| formula | space group | system | theory | remark | result |
|---|---|---|---|---|---|
| monoclinic HgC4P2H4Cl2 | C2/m | - | ML-r2SCAN+rVV10 | without LO-TO splitting | highest optical phonon frequency at Γ 2944 cm^-1 |
| tetragonal Y3Pd2Ga | P4/mmm | - | ML-r²SCAN | - | intrinsic resistivity at 300 K 27.0 μΩ·cm |
| monolayer HfS2 on Sn(101) | - | - | ML-r2SCAN+rVV10 | - | work per unit area to rigidly separate the interface 0.39 J/m^2 |
| orthorhombic BaSiO3 | P212121 | As_Si | an ML model of the study of a defect (r2SCAN, against HSE06's band edges) | further charges may be stable | E_form (mid-gap Fermi level, growth conditions favoring the defect) 1.10 eV |